Machine-learning estimates, not calculations

ML-estimated r2SCAN+rVV10 gives R32 Ni3Se2(10-11) on P4/mbm Mo3B2(201) a work of interfacial separation of 2.38 J/m2.

ML-estimated r2SCAN+rVV10 predicts that R-3m B(01-12) on Fm-3m YN(100) has a work of interfacial separation of 2.72 J/m2.

ML-estimated r2SCAN+rVV10 predicts that NdMg2(111) [Fd-3m] covered by WSi2(001) [I4/mmm] has a work of interfacial separation of 3.16 J/m2.

ML-estimated r2SCAN+rVV10 predicts that RbTbS2(10-14) [R-3m] covered by Zr5Al3C(10-11) [P63/mcm] (remark: this method failed a lab check: work of separation) has a work of interfacial separation of 1.48 J/m2.

ML-estimated r2SCAN+rVV10 gives P42/nmc ZrO2(101) on R-3m CsICl2(01-12) a work of interfacial separation of 0.4 J/m2.

ML-estimated r2SCAN+rVV10 gives SrGa4(101) [I4/mmm] covered by TaB2(10-11) [P6/mmm] a work of interfacial separation of 2.04 J/m2.

ML-estimated r2SCAN+rVV10 predicts that R-3m Sb2Te3(0001) on F-43m ZnTe(110) has a work of interfacial separation of 0.19 J/m2.

ML-estimated r2SCAN+rVV10 predicts that BaSnO3(110) [Pm-3m] covered by InTaO4(010) [P2/c] has a work of interfacial separation of 1.28 J/m2.

ML-estimated r2SCAN+rVV10 predicts that F-43m BP(100) on P4/nmm NdOCl(001) has a work of interfacial separation of 0.34 J/m2.

ML-estimated r2SCAN+rVV10 predicts that Rh(111) [Fm-3m] covered by Ni3Ge(110) [Pm-3m] has a work of interfacial separation of 4.44 J/m2.

ML-estimated r2SCAN+rVV10 gives W(110) [Im-3m] covered by LaNi2(111) [Fd-3m] a work of interfacial separation of 3.2 J/m2.

ML-estimated r2SCAN+rVV10 gives ZnAl2O4(110) [Fd-3m] covered by Li2S(110) [Fm-3m] a work of interfacial separation of 1.33 J/m2.

ML-estimated r2SCAN+rVV10 predicts that NdZn(111) [Pm-3m] covered by Ti2O3(0001) [R-3c] has a work of interfacial separation of 2.83 J/m2.

ML-estimated r2SCAN+rVV10 gives Pm-3m LaPb3(110) on R3m NiS(02-21) a work of interfacial separation of 1.87 J/m2.

ML-estimated r2SCAN+rVV10 gives SmRh(111) [Pm-3m] covered by Ta2Ni(110) [I4/mcm] a work of interfacial separation of 4.48 J/m2.

ML-estimated r2SCAN+rVV10 predicts that Ba2Nb5O9(001) [P4/mmm] covered by Mo3Si(110) [Pm-3n] has a work of interfacial separation of 2.48 J/m2.